ML-r²SCAN predicts that scandium in copper at 800 K has an intergranular segregation free energy of -0.79 eV. ML-r²SCAN predicts that cadmium in cobalt at 500 K has an intergranular segregation free energy of -0.68 eV. ML-r²SCAN predicts that Se in Ni at 900 K has an intergranular segregation free energy of -0.88 eV. ML-r²SCAN gives indium in silver at 650 K an intergranular segregation free energy of -0.12 eV. ML-r²SCAN predicts that magnesium in silver at 450 K has an intergranular segregation free energy of -0.15 eV. ML-r²SCAN gives indium in silver at 700 K an intergranular segregation free energy of -0.12 eV. ML-r²SCAN gives I in Rh at 450 K an intergranular segregation free energy of -1.35 eV. ML-r²SCAN predicts that lanthanum in molybdenum at 750 K has an intergranular segregation free energy of -2.14 eV. ML-r²SCAN gives beryllium in cobalt at 650 K an intergranular segregation free energy of -0.32 eV. ML-r²SCAN gives F in Al at 700 K an intergranular segregation free energy of -0.74 eV. ML-r²SCAN predicts that As in Cu at 650 K has an intergranular segregation free energy of -0.60 eV. ML-r²SCAN gives iridium in aluminum at 800 K an intergranular segregation free energy of -0.62 eV. ML-r²SCAN gives Be in hcp Co at 400 K an intergranular segregation free energy of -0.30 eV. ML-r²SCAN predicts that C in Ni at 450 K has an intergranular segregation free energy of -0.82 eV. ML-r²SCAN predicts that chromium in platinum at 700 K has an intergranular segregation free energy of 0.07 eV. ML-r²SCAN gives tungsten in aluminum at 450 K an intergranular segregation free energy of -0.36 eV. ML-r²SCAN predicts that Bi solute in hcp Co at 450 K has an intergranular segregation free energy of -0.97 eV. ML-r²SCAN predicts that nitrogen in platinum at 850 K has an intergranular segregation free energy of -0.32 eV. ML-r²SCAN gives Zr solute in hcp Co at 700 K an intergranular segregation free energy of -0.89 eV. ML-r²SCAN predicts that Br in Ru at 700 K has an intergranular segregation free energy of -1.56 eV. ML-r²SCAN predicts that barium in cobalt at 650 K has an intergranular segregation free energy of -2.21 eV. ML-r²SCAN predicts that thallium in tungsten at 700 K has an intergranular segregation free energy of -1.87 eV. ML-r²SCAN predicts that Sr solute in hcp Co at 500 K has an intergranular segregation free energy of -1.88 eV. ML-r²SCAN predicts that tin in cobalt at 750 K has an intergranular segregation free energy of -0.64 eV.